Surrogate-model predictions for materials that may not exist (not simulated directly).

Within ML-DFT-r2SCAN, MnRhTiSe₄ (Cm) is found to have a bulk modulus B of 66 GPa.

Within ML-r²SCAN+rVV10 with HSE06 band edges, CaTiO₃(001) covered by TiN(001) is found to have an electron Schottky barrier of 0.07 eV.

Within ML-r²SCAN and HSE06, AgCuF₆ (P312) is found to have an ε_inf of 5.12.

Within ML-r²SCAN+rVV10, I-4 Ti3Ge(110) on I4/m Nb21S8(100) (remark: this method failed a lab check) is found to have an interface separation energy of 3.64 J m⁻².

Within ML-DFT-r2SCAN, Ti₆HfN₇ (I4/mmm) is found to have an intraband plasma energy at the r2SCAN level of 6.91 eV.

the Ba₀.₅Ca₀.₅GeO₃/Sr₀.₅Pb₀.₅Hf₀.₇₅Ti₀.₂₅O₃ heterojunction, strained to BaZrO₃ (001) was studied in an ML model of a dielectric-dependent hybrid+SOC (remark: this method failed a lab check), where its electron barrier from the first layer into the second layer equals 2.45 eV.

Y₃Rh₂Si₄ (I4/mmm) was studied in ML-DFT-r2SCAN, where its predicted energy band gap equals 0.00 eV.

Within ML-DFT-r2SCAN, Ca in dilute solid solution in Zr (P6₃/mmc) is found to have an E_sol relative to the pure solute element of 1.10 eV.

Within ML-r²SCAN+rVV10, CsAuF₆ (Fm3̄m) is found to have an effective mass of a hole (m*h) of 7.0 m_0.

Within ML-r²SCAN+rVV10 with HSE06 band edges, the HoTe(100)/tetragonal ZrO₂(001) interface (remark: this method failed a lab check; 4f levels left out) is found to have an electron Schottky barrier of 0.58 eV.

Within ML-TASK, Ba₂SrSi₄ (P4₂/mnm) is found to have a predicted energy band gap of 0.15 eV.

BaLa₂Zn₉ (R3̄m) was studied in ML-DFT-r2SCAN, where its formation enthalpy equals -0.26 eV atom⁻¹.

Within ML-DFT-r2SCAN, the (001) surface of Na2Ag2HfO4 (P42/mcm) is found to have a surface energy σ of 0.63 J m⁻².

Within ML-r²SCAN+rVV10, the hexagonal La(0001)/tetragonal GeO₂(100) interface (remark: this method failed a lab check) is found to have an interface separation energy of 3.97 J m⁻².

Within ML-r²SCAN+rVV10, Rh(100)/1L PdS₂ is found to have an unrelaxed separation energy per unit area of 2.53 J m⁻².

Within ML-DFT-r2SCAN, YZr (Pmmn) is found to have a bulk modulus B of 59 GPa.

Rb₃AlCl₆ (R3) was studied in ML-DFT-r2SCAN, where its static relative permittivity equals 5.90.

The (310) surface plane of Ta₂B (I4/mcm) was studied in ML-DFT-r2SCAN, where its surface energy σ equals 3.44 J m⁻².

Within ML-r²SCAN, quasi-harmonic to first order, Fe₃Al (Pm3̄m) is found to have a direction-averaged linear expansion coefficient αL(300 K) computed with the r2SCAN functional of 10.9 ×10⁻⁶ K⁻¹.

PtInTe₄ (C2/m) was studied in ML-DFT-HSE06, where its predicted energy band gap equals 0.00 eV.

V₄ZnC₂As (P6̄m2) was studied in ML-DFT-r2SCAN, where its bare plasma frequency ωpl equals 2.83 eV.

amorphous Ti0.9Y0.1O1.95 on AlGaAs2 was studied in ML-r²SCAN with hybrid band edges (remark: a learned potential made the glass; this method failed a lab check), where its conduction-band offset ΔEc (insulator relative to the semiconductor) equals -0.07 eV.

Cs diffusing interstitially in La₃CsGeSe₇ (P6₃) (ion charge: 1, path: the easiest) was studied in ML-r²SCAN on a learned potential's paths, where its Em equals 0.28 eV.

Within ML-r²SCAN+rVV10, Pb(100)/1L PbI₂ is found to have an unrelaxed separation energy per unit area of 0.22 J m⁻².

Within ML-r²SCAN+rVV10 with HSE06 band edges, 4H-structured SiC(112̄0) covered by Ag(111) is found to have an electron Schottky barrier of 1.53 eV.

YbBRhC₃ (Pbam) was studied in ML-DFT-r2SCAN, where its predicted energy band gap equals 0.00 eV.

The (101) surface plane of GeS (Pnma) (from the bulk band edges) was studied in ML-DFT-HSE06, where its VBM depth below vacuum equals 5.32 eV.

Within ML-r²SCAN+rVV10, Im-3m Fe(100) on R-3m Bi4Se3(0001) (remark: this method failed a lab check) is found to have an interface separation energy of 1.83 J m⁻².

Within an ML model of the study of adsorption in HSE06+D4 (starting from r²SCAN's structures), the (011̄3) surface plane of AuSi₃C₄As (P3m1) is found to have an adsorption energy of oxygen from HSE06 with the D4 dispersion correction of -0.06 eV.

Within ML-DFT-HSE06, Pb7Mn2Ge6O21 (R32) is found to have a predicted energy band gap of 3.29 eV.

a RbCl(100)/AgInS₂(101) junction was studied in ML-r²SCAN+rVV10 with HSE06 band edges, where its hole barrier from the film into the substrate equals -2.05 eV.

The (010) surface of P4O9 (P21/m) (from the bulk band edges) was studied in ML-DFT-HSE06, where its VBM depth below vacuum equals 9.06 eV.